{"compound": "amorphous Ga50In42Sn8 oxide", "method": "ML-DFT-r2SCAN", "remark": "a learned potential made the glass", "dielectric constant κ (static)": 13.9}
{"compound": "glassy Hf0.56Ta0.19Na0.13Zr0.12O1.9", "method": "ML-DFT-r2SCAN", "remark": "a learned potential made the glass", "dielectric constant κ (static)": 18.4}